Rough figures, taken from calculations and perturbed at random

compound  case  functional  location of ε(-1/-2) above the valence band edge [eV]
monoclinic HfO2  Y occupying one Hf site paired with W substituting for Hf at nearest-neighbour distance  approximate HSE06  5.6